# Predictions of a model fitted to DFT for known or invented materials

compound	symmetry	case	method	remark	result
Nb$_{3}$MnP$_{4}$	#187	-	ML-r²SCAN+rVV10	-	formation energy -0.94 eV/atom
AgP$_{3}$O$_{8}$	#146	-	ML-DFT (r2SCAN)	-	hole mass 17.2 m_e
Ca$_{2}$NiTa$_{2}$O$_{8}$	#5	-	ML-r²SCAN+U	without LO-TO splitting	highest zone-center phonon 828 cm-1
Ca$_{2}$TiAlGa$_{2}$Au (01$\bar{1}$5)	#166	-	ML-DFT (r2SCAN)	-	work function 3.44 eV
Bi-doped W at 750 K	-	-	ML-DFT (r2SCAN)	-	free energy of segregation to grain boundaries -2.32 eV
ZnTe/Al$_{0.1875}$In$_{0.8125}$Sb, coherently strained to (001)-oriented GaSb	-	-	ML-HSE06 + spin-orbit coupling	this method failed a lab check	electron barrier from the first layer into the second -0.60 eV
Ca$_{6}$GaAs$_{5}$ (10$\bar{1}$2)	#193	from the bulk band edges	ML-DFT (r2SCAN)	-	ionization potential 3.36 eV
amorphous Y22Se51Te27	-	-	ML-r²SCAN+rVV10	a learned potential made the glass	density 5.19 g/cm³
La$_{0.5}$Bi$_{0.5}$Al$_{0.25}$Sc$_{0.75}$O$_{3}$/BiGaO$_{3}$, coherently strained to (001)-oriented SrHfO$_{3}$	-	-	an ML model of a dielectric-dependent hybrid + spin-orbit coupling	this method failed a lab check	hole barrier from the first layer into the second -0.26 eV
TiCo2 on O-terminated diamond(001)	-	-	ML-r²SCAN with HSE06 band edges	this method failed a lab check	electron barrier 3.21 eV
LaCuSe$_{2}$	#14	interstitial H	ML-r²SCAN with HSE06 band edges	further charges may be stable	transition level above valence band (0/-1) 0.77 eV
amorphous Ta-La alloy (37 at.% La, balance Ta)	-	-	ML-DFT (r2SCAN)	a learned potential made the glass; the modulus is about 15% above a fully relaxed glass's	Young's modulus 54 GPa
Hg-doped Pd at 700 K	-	-	ML-DFT (r2SCAN)	-	free energy of segregation to grain boundaries -0.22 eV
Na$_{13}$Li$_{13}$Zn$_{22}$N$_{24}$ (10$\bar{1}$1)	#166	-	ML-DFT (r2SCAN)	-	work function 3.15 eV
amorphous Ta78B16Co6	-	-	ML-DFT (r2SCAN)	a learned potential made the glass; the modulus is about 15% above a fully relaxed glass's	Young's modulus 175 GPa
iron thioaluminate	#121	Al antisite on the Fe site, in the growth that favours it most	ML-r²SCAN with HSE06 band edges	further charges may be stable	formation energy with Fermi level in mid gap 0.89 eV
Zr11NbSi3Pd3	P-31m	(11-20) surface	ML-DFT (r2SCAN)	-	work function 3.57 eV
In$_{0.5}$Ga$_{0.5}$As$_{0.9375}$Sb$_{0.0625}$/Al$_{0.5}$Ga$_{0.5}$As$_{0.25}$Sb$_{0.75}$, coherently strained to (001)-oriented GaP	-	-	ML-HSE06 + spin-orbit coupling	this method failed a lab check	electron barrier from the first layer into the second 0.15 eV
Cs$_{2}$HgSiO$_{4}$	#82	-	ML-HSE06 with spin-orbit coupling where it matters	-	electron effective mass 0.53 m_e
Ni$_{3}$PdP$_{2}$	#26	-	ML-DFT (r2SCAN)	-	shear modulus 54 GPa
amorphous W-Ti-Ca alloy (37 at.% Ti and 20 at.% Ca, balance W)	-	-	ML-DFT (r2SCAN)	a learned potential made the glass	density 8.28 g/cm³
CuV$_{2}$ (311)	#227	-	ML-DFT (r2SCAN)	-	work function 4.07 eV
Ni$_{6}$IrV$_{11}$O$_{36}$ (100)	#8	-	ML-DFT (r2SCAN)	-	surface energy 0.70 J/m2
Fm-3m Al(100) on P63/mmc Hf2S(0001)	-	-	ML-r²SCAN+rVV10	this method failed a lab check	work of separation 3.56 J/m²